At the ML-r2SCAN+rVV10 level, amorphous Zr56Ca44 oxide (remark: a learned potential made the glass) shows a mass density ρm of 4.40 g/cc.
According to ML-r2SCAN+rVV10, lanthanum chromite (100) on cubic lead titanate (110) (remark: this method failed a lab check) has a work of separation W_sep of 3.17 J m-2.
At the ML-r2SCAN+U level, GaPO4 in C2 shows a formation energy of -2.36 eV/atom.
According to ML-DFT-r2SCAN, Cu3Sn2Ge5As5S5 in Imm2 has a predicted band gap Eg of 0.10 eV.
According to ML-r2SCAN with HSE06's shift, amorphous Ge28As37Se35 (remark: a learned potential made the glass; this method failed a lab check) has a predicted Tauc-plot optical bandgap of 1.01 eV.
According to an ML model of a dielectric-dependent hybrid with spin–orbit coupling, β-In0.25Ga1.75O3/β-Al0.25In0.5Ga1.25O3 on β-Ga2O3(001) (remark: this method failed a lab check) has a conduction-band offset (β-Al0.25In0.5Ga1.25O3 minus β-In0.25Ga1.75O3) of -0.04 eV.
According to ML-DFT-r2SCAN, Co6Ir2B in P42/m has a G of 79 GPa.
At the ML-DFT-r2SCAN level, InP2O2N3 in P2_1/c shows an effective mass of electrons of 0.65 m_0.
At the ML-r2SCAN+rVV10 level, AgCaCl4 in P2_1/c (for T = 300 K) shows a lattice contribution to thermal conductivity in the isotopically pure limit of 1.03 W/(m K).
According to ML-HSE06 with spin–orbit coupling, the junction between In0.1875Ga0.8125As0.5P0.5 and gallium arsenide grown on InAs(001) (remark: this method failed a lab check) has a valence-band offset (In0.1875Ga0.8125As0.5P0.5 minus GaAs) of -0.13 eV.
At the ML model of the study of a defect (r2SCAN, against HSE06's band edges) level, an interstitial H atom in ordered Ga0.5Al1.5O3 in P2_1 (remark: further charges may be stable) shows a ΔEf of the defect at midgap under optimal growth conditions for its formation of 1.38 eV.
At the ML-DFT-r2SCAN level, the (100) face of ScAl2 in Fd-3m shows a work function of 3.66 eV.